Machine-learning estimates.

At the ML-r2SCAN level, Y5CuNi6 (P321) shows an imaginary part of the interband dielectric function at 1 eV of 38.

According to ML-r2SCAN, monoclinic Sc$_2$Rh$_3$Ru (C2/m) has an imaginary part of the interband dielectric function at 1 eV of 58.

At the ML-r2SCAN level, triclinic Ba$_6$Ca$_4$Cu$_3$Sb$_{15}$Pd$_2$ (P1) shows an imaginary part of the interband dielectric function at 1 eV of 19.

At the ML-r2SCAN level, tetragonal ScHfSn$_2$O (P4/mmm) shows an imaginary part of the interband dielectric function at 1 eV of 26.

At the ML-r2SCAN level, monoclinic Ca$_2$Ir$_2$As$_3$Ti (Cm) shows an imaginary part of the interband dielectric function at 1 eV of 20.

At the ML-r2SCAN level, Ta3Co2CuZn2Al (Amm2) shows an imaginary part of the interband dielectric function at 1 eV of 38.

At the ML-r2SCAN level, tetragonal K$_4$PdS$_4$ (I4/m) shows an imaginary part of the interband dielectric function at 1 eV of 2.8.

According to ML-r2SCAN, rhombohedral trinickel phosphide (Ni$_3$P) (R$\bar{3}$c) has an imaginary part of the interband dielectric function at 1 eV of 35.

According to ML-r2SCAN, orthorhombic Sc$_3$Mg$_2$Pd$_2$CuAl (Amm2) has an imaginary part of the interband dielectric function at 1 eV of 34.

At the ML-r2SCAN level, tetragonal LaAg$_2$Ni$_4$ (I4/mmm) shows an imaginary part of the interband dielectric function at 1 eV of 41.

At the ML-r2SCAN level, tetragonal ScAl$_2$Ge (P4/mmm) shows an imaginary part of the interband dielectric function at 1 eV of 38.

According to ML-r2SCAN, trigonal CaVIn$_5$As$_3$Rh$_{10}$ (P$\bar{3}$m1) has an imaginary part of the interband dielectric function at 1 eV of 34.

According to ML-r2SCAN, tetragonal TaHg$_2$Ga (P4/mmm) has an imaginary part of the interband dielectric function at 1 eV of 20.

According to ML-r2SCAN, tetragonal Mg$_6$Sc$_3$AlGa$_6$Rh$_4$ (I$\bar{4}$2m) has an imaginary part of the interband dielectric function at 1 eV of 39.

At the ML-r2SCAN level, monoclinic Sc$_8$Ta$_8$AlBiAu$_{12}$ (Pm) shows an imaginary part of the interband dielectric function at 1 eV of 37.

According to ML-r2SCAN, triclinic Ni$_3$Ir$_2$Zn (P$\bar{1}$) has an imaginary part of the interband dielectric function at 1 eV of 66.

At the ML-r2SCAN level, Y2ZrPd3 (P-3m1) shows an imaginary part of the interband dielectric function at 1 eV of 24.

At the ML-r²SCAN+rVV10 level, Sn2BiSb (R-3m) shows an imaginary part of the interband dielectric function at 1 eV of 51.

At the ML-r2SCAN level, Ca4ZrZn3SiSn (R32) shows an imaginary part of the interband dielectric function at 1 eV of 25.

At the ML-r2SCAN level, VAuRh2 (F-43m) shows an imaginary part of the interband dielectric function at 1 eV of 62.

At the ML-r2SCAN level, trigonal Ca$_8$Al$_3$SiAu$_2$ (P$\bar{3}$m1) shows an imaginary part of the interband dielectric function at 1 eV of 29.

At the ML-r2SCAN level, orthorhombic Sr$_2$Pt$_3$Si$_5$ (Ibam) shows an imaginary part of the interband dielectric function at 1 eV of 34.

At the ML-r2SCAN level, Ca3TiFe8 (R3m) shows an imaginary part of the interband dielectric function at 1 eV of 41.

According to ML-r2SCAN, orthorhombic MgMn$_2$ZnGa (Pmmm) has an imaginary part of the interband dielectric function at 1 eV of 37.

At the ML-r2SCAN level, orthorhombic ScZrAu$_2$ (Amm2) shows an imaginary part of the interband dielectric function at 1 eV of 38.

At the ML-r2SCAN level, Ta$_2$Ni$_3$Si Laves phase shows an imaginary part of the interband dielectric function at 1 eV of 42.

At the ML-r2SCAN level, orthorhombic La$_2$Ni$_5$InB$_2$ (Pmm2) shows an imaginary part of the interband dielectric function at 1 eV of 33.

According to ML-r²SCAN+rVV10, tetragonal SrPd$_2$Bi$_2$ (P4/nmm) has an imaginary part of the interband dielectric function at 1 eV of 31.

According to ML-r2SCAN, Ca4Au3Ni (Pmm2) has an imaginary part of the interband dielectric function at 1 eV of 23.

At the ML-r2SCAN level, cubic ordered Zr$_{0.5}$Ti$_{1.5}$ScMn (Fm$\bar{3}$m) shows an imaginary part of the interband dielectric function at 1 eV of 31.

At the ML-r2SCAN level, rhombohedral Mg$_3$Au$_4$ (R$\bar{3}$) shows an imaginary part of the interband dielectric function at 1 eV of 41.

According to ML-r2SCAN, orthorhombic ReTi$_4$Ga$_6$ (Cmmm) has an imaginary part of the interband dielectric function at 1 eV of 32.